# Machine-learning estimates (not first-principles results)

We ran ML-r2SCAN+rVV10 on the niobium tin carbide Nb₆Sn₃C₄ (Fmmm) and found that its predicted electronic band gap is 0.0 eV.